Machine-learning estimates, not calculations

We ran ML-predicted HSE on the (O(i) + Cl(i)) complex in diamond-cubic Ge and found that its E_bind (neutral pair from neutral constituents, energy released on pairing) is 0.51 eV.
We ran ML-HSE on the (Ni(i) + Sn(Hf)) complex in monoclinic HfO2 in P21/c (remark: shallow levels aren't counted) and found that its triple donor level (+3/+2) below E_c is 4.69 eV.
We ran surrogate r²SCAN on W(i) diffusion in zircon-type HfSiO4 in I41/amd (singly positive) and found that its migration barrier is 1.19 eV.
When W(i) diffusion in wurtzite BeO in P63mc (singly positive) is calculated with estimated r²SCAN, the migration barrier is 1.93 eV.
We ran ML-HSE on the (Mg(Ga) + Ag(Ga)) complex in wurtzite GaN (remark: shallow levels aren't counted) and found that its triple acceptor level (-2/-3) above E_v is 2.25 eV.
When a vacancy of O next to interstitial F in monoclinic ZrO2 in P21/c is calculated with ML-estimated HSE, the E_bind (V(O)^{+1} + F(i)^{-1} → (V(O)-F(i))^{0}, energy released on pairing) is 1.1 eV.
When the (V(Sn) + Be(Sn)) complex in rutile SnO2 is calculated with estimated HSE, the E_bind (neutral pair from neutral constituents, energy released on pairing) is 1.96 eV.
We ran ML-predicted HSE on the (Sb(C) + O(C)) complex in C in Fd-3m and found that its E_bind (O(C)^{+1} + Sb(C)^{+1} → (O(C)-Sb(C))^{+2}, energy released on pairing) is 0.95 eV.
We ran surrogate HSE on Hf on Ge's site next to Mg on Ge's site in alpha-quartz GeO2 in P3121 (remark: shallow levels aren't counted) and found that its double acceptor level (-1/-2) above E_v is 3.2 eV.
When F on S's site next to Nb on W's site in 2H-WS2 in P63/mmc is calculated with estimated HSE, the E_bind (neutral pair from neutral constituents, energy released on pairing) is 1.61 eV.
When the (Zn(Ga) + Re(Zn)) complex in Ga1 In1 O4 Zn1 in P2/m (alloy with ordered site occupancy) is calculated with estimated HSE, the E_bind (Re(Zn)^{+3} + Zn(Ga)^{-1} → (Re(Zn)-Zn(Ga))^{+2}, energy released on pairing) is 1.07 eV.
When the (Mo(Al) + B(Al)) complex in wurtzite AlN is calculated with surrogate HSE (remark: shallow levels aren't counted), the acceptor level (0/-1) below E_c is 1.02 eV.
When the (Se(As) + Ag(Ga)) complex in zincblende GaAs in F-43m is calculated with ML-predicted HSE, the E_bind (Ag(Ga)^{-1} + Se(As)^{+1} → (Ag(Ga)-Se(As))^{0}, energy released on pairing) is 0.68 eV.
We ran ML-predicted r²SCAN on vacancy-mediated oxygen diffusion on the carbon sublattice in 3C-SiC in F-43m (net charge 0) and found that its migration barrier is 4.02 eV.
When Be on Hf's site next to Ta on Hf's site in HfZrO4 in Pc (an ordered alloy) is calculated with ML-HSE, the E_bind (Be(Hf)^{-2} + Ta(Hf)^{+1} → (Be(Hf)-Ta(Hf))^{-1}, energy released on pairing) is 0.58 eV.
When the (O(i) + Li(i)) complex in cubic Y2O3 is calculated with surrogate HSE, the E_bind (Li(i)^{+1} + O(i)^{-2} → (Li(i)-O(i))^{-1}, energy released on pairing) is 0.79 eV.